At the ML-HSE06 level, C13H15ClMoO3 [P-1] (remark: without LO-TO splitting) shows a highest zone-center phonon of 3086 cm-1. At the ML-r2SCAN level, BaNb2O8Ra2 [Pca21] (remark: without LO-TO splitting) shows a highest zone-center phonon of 839 cm-1. At the ML-r2SCAN level, AgCuF9Sr [P-1] (remark: without LO-TO splitting) shows a highest zone-center phonon of 621 cm-1. According to ML-r2SCAN, O21S8 [P1] (remark: without LO-TO splitting) has a highest zone-center phonon of 1467 cm-1. At the ML-PBEsol+U level, FeNiO6Zr2 [P1] (remark: without LO-TO splitting) shows a highest zone-center phonon of 651 cm-1. At the ML-r2SCAN level, CuInPt2 [P4/mmm] (remark: without LO-TO splitting) shows a highest zone-center phonon of 202 cm-1. According to ML-r²SCAN+rVV10, ClCuHgP [P4/mmm] (remark: without LO-TO splitting) has a highest zone-center phonon of 409 cm-1. According to ML-r2SCAN, AgBeCr4Se8 [F-43m] (remark: without LO-TO splitting) has a highest zone-center phonon of 366 cm-1. At the ML-r2SCAN level, KTaB2O6 [Pna21] (remark: without LO-TO splitting) shows a highest zone-center phonon of 1521 cm-1. According to ML-r2SCAN, LaO6Sc2Y [P42mc] (remark: without LO-TO splitting) has a highest zone-center phonon of 691 cm-1. At the ML-r2SCAN level, AsNa2SbSe4 [P1] (remark: without LO-TO splitting) shows a highest zone-center phonon of 246 cm-1. According to ML-r2SCAN, BaFNbO3 [C2/m] (remark: without LO-TO splitting) has a highest zone-center phonon of 871 cm-1. At the ML-r²SCAN+rVV10 level, La3Ag3Sb4 [I-43d] (remark: without LO-TO splitting) shows a highest zone-center phonon of 155 cm-1. According to ML-r2SCAN, Ca3FeN3 [Cmcm] (remark: without LO-TO splitting) has a highest zone-center phonon of 734 cm-1. According to ML-HSE06, Co2S3Sn3 [R-3] (remark: without LO-TO splitting) has a highest zone-center phonon of 374 cm-1. According to ML-r2SCAN, B2LiS7ScSn [Imma] (remark: without LO-TO splitting) has a highest zone-center phonon of 792 cm-1. At the ML-r2SCAN level, TaW7 [P4/mmm] (remark: without LO-TO splitting) shows a highest zone-center phonon of 241 cm-1. According to ML-r²SCAN+rVV10, Bi3Li2NaO6 [P4/mmm] (remark: without LO-TO splitting) has a highest zone-center phonon of 639 cm-1. According to ML-r2SCAN, Cu4GaP3Pd5Pt15 [P-42m] (remark: without LO-TO splitting) has a highest zone-center phonon of 341 cm-1. At the ML-r2SCAN level, B3GeK [R-3m] (remark: without LO-TO splitting) shows a highest zone-center phonon of 957 cm-1. At the ML-r2SCAN level, LaNiO3 [Pbcm] (remark: without LO-TO splitting) shows a highest zone-center phonon of 603 cm-1. According to ML-r²SCAN+rVV10, Ca9Bi4I12 [Cmc21] (remark: without LO-TO splitting) has a highest zone-center phonon of 228 cm-1. At the ML-r2SCAN level, AgGaTe3Zn [Cm] (remark: without LO-TO splitting) shows a highest zone-center phonon of 217 cm-1. At the ML-r²SCAN+rVV10 level, Ba6Bi6RaSb2Zn [P21/c] (remark: without LO-TO splitting) shows a highest zone-center phonon of 178 cm-1.